The following values are all machine-learning estimates of the named functional's results, rather than calculations or measurements. Some random noise has been added.

The Eb for neutral pair from neutral constituents (energy cost of separating the pair) obtained with surrogate DFT-HSE06 for the complex formed by vanadium substituting for silicon and interstitial ruthenium in zincblende SiGe (compositionally ordered alloy) is about 1.69 eV.
The surrogate DFT-HSE06 value of the total complex binding energy (summed formation energies of the neutral constituents minus that of the neutral cluster) for a monovacancy with two Se and one Te substituted in its first shell in germanium (Ge) is 6.81 eV.
The surrogate DFT-HSE06 number for the complex binding energy (energy cost of separating the pair) for neutral pair from neutral constituents of Hf on Si's site next to interstitial Mn in zinc-blende SiGe (F-43m, an ordered alloy) is 1.0 eV.
Here the binding energy (positive if they attract) (between neutral defects) for the manganese-hydrogen pair (Mn(Si)–H(i)) in zinc-blende Si0.5Ge0.5 (long-range-ordered alloy) is given by surrogate DFT-HSE06 as about 2.28 eV.
What does surrogate DFT-HSE06 give for the binding energy (neutral defects, energy released on pairing) of a complex of a substitutional P dopant and a Fe interstitial defect (P_Ge–Fe_i) in Ge (germanium)? 0.8 eV.
With exchange and correlation described by surrogate DFT-HSE06, the Eb for neutral pair from neutral constituents (positive if bound) for a defect pair of a substitutional bismuth impurity at the silicon site and a substitutional palladium impurity at the silicon site in zinc-blende Si0.5Ge0.5 (an ordered alloy) is 1.2 eV.
If you need the overall cluster binding energy (all species neutral, positive when more stable than the fully separated parts) for the vacancy-dopant cluster AsB3V in diamond-cubic Ge (Fd-3m), surrogate DFT-HSE06 gives 1.54 eV.
Property: sequential binding energy (energy with which the preformed neutral cluster holds one further neutral interstitial); system: a dopant-vacancy complex of composition Ga2V in Si-I after capturing the carbon interstitial; surrogate DFT-HSE06 value: about 5.4 eV.
